Within ML-r2SCAN+rVV10 shifted to the HSE06 gap, C14H11N2O11In in P-1, #2 is found to have an ideal PCE at 0.5 μm absorber thickness (direct transitions only) of 0.6 %.
Within ML-r2SCAN+rVV10 shifted to the HSE06 gap, Pb6H6ClN3 in P21/c is found to have an ideal PCE at 0.5 μm absorber thickness (direct transitions only) of 15.1 %.
Within ML-r2SCAN+rVV10 shifted to the HSE06 gap, C18H20PdN6O14 in P-1, #2 is found to have an ideal PCE at 0.5 μm absorber thickness (direct transitions only) of 0.6 %.
SrNa2SiF8 in P2/m, #10 was studied in ML-r2SCAN shifted to the HSE06 gap, where its ideal PCE at 0.5 μm absorber thickness (direct transitions only) equals 0.0 %.
Within ML-r2SCAN shifted to the HSE06 gap, Cd4Al6O12S in I-43m is found to have an ideal PCE at 0.5 μm absorber thickness (direct transitions only) of 0.0 %.
Y3Lu12InS24 in Pc, #7 was studied in ML-r2SCAN shifted to the HSE06 gap, where its ideal PCE at 0.5 μm absorber thickness (direct transitions only) equals 4.1 %.
Within ML-r2SCAN shifted to the HSE06 gap with spin–orbit coupling, Li2TlSbCl6 in R-3 is found to have an ideal PCE at 0.5 μm absorber thickness (direct transitions only) of 2.5 %.
LaBiH2I4 in P-6m2 was studied in ML-r2SCAN+rVV10 shifted to the HSE06 gap, where its ideal PCE at 0.5 μm absorber thickness (direct transitions only) equals 3.4 %.
Within ML-r2SCAN+U shifted to the HSE06 gap, LiNiCrF6 in P-43m is found to have an ideal PCE at 0.5 μm absorber thickness (direct transitions only) of 0.0 %.
Within ML-r2SCAN+rVV10 shifted to the HSE06 gap, ordered Cs0.5Li0.5ScI4 in Cmmm, #65 is found to have an ideal PCE at 0.5 μm absorber thickness (direct transitions only) of 6.1 %.
Within ML-r2SCAN shifted to the HSE06 gap with spin–orbit coupling, LiTl2SnBr5 in P2_1/c, #14 is found to have an ideal PCE at 0.5 μm absorber thickness (direct transitions only) of 5.2 %.
ordered Cs0.25Rb0.75MoIO6 in P-1, #2 was studied in ML-r2SCAN shifted to the HSE06 gap, where its ideal PCE at 0.5 μm absorber thickness (direct transitions only) equals 0.0 %.
Within ML-r2SCAN+rVV10 shifted to the HSE06 gap, HgGa2Cl8 in C2/m, #12 is found to have an ideal PCE at 0.5 μm absorber thickness (direct transitions only) of 0.0 %.
Within ML-r2SCAN+U shifted to the HSE06 gap, SrLaCoTaO6 in Cm, #8 is found to have an ideal PCE at 0.5 μm absorber thickness (direct transitions only) of 0.1 %.
Within ML-r2SCAN shifted to the HSE06 gap, Bi6SO12 in R-3, #148 is found to have an ideal PCE at 0.5 μm absorber thickness (direct transitions only) of 1.1 %.
Within ML-r2SCAN shifted to the HSE06 gap, Cs2Mn2OS2 in C2/m, #12 is found to have an ideal PCE at 0.5 μm absorber thickness (direct transitions only) of 1.5 %.